ML-DFT-r2SCAN gives Ti3NbTe2 (space group P4/mmm) a lightness in the CIE L*a*b* color space of 76.1.